CoSb2-type IrN2, Co in an interstitial position (Co_{i}) | an ML model of the study of a defect (r2SCAN, against HSE06's band edges) (remark: further charges may be stable) | E_f(defect) at E_F = (E_V + E_C)/2 for the most favorable chemical potentials 6.61 eV